A fitted model's guesses for possibly hypothetical materials:

Compound  Symmetry  System  Method  Remark  Result
In2Sn2Sb3  R-3m  Sb and Sn on each other's sites, charge: 0  ML-r2SCAN+rVV10  -  energy required to interchange two atoms on nearby lattice sites 0.21 eV
a-SiAlYOx (Si:Al:Y = 61:32:7)  -  -  ML-DFT-r2SCAN  a learned potential made the glass  per-atom formation energy -3.03 eV per atom